ML-DFT-r2SCAN predicts that Rh10GeAs4 in R-3m has a dip position in the reflection spectrum of 501 nm.